Estimates, from a fitted model

ML-estimated longitudinal sound velocity [km s⁻¹]:
Ir2Na3F9 = 3.71